ML estimates:

[ML-DFT (r2SCAN)] AuPtNi2 in P4/mmm: SOC-corrected cohesive energy = 4.5 eV/atom
[ML-DFT (r2SCAN)] CuNO3 in R-3c: splitting between the lowest and second-lowest conduction bands = 0.1 eV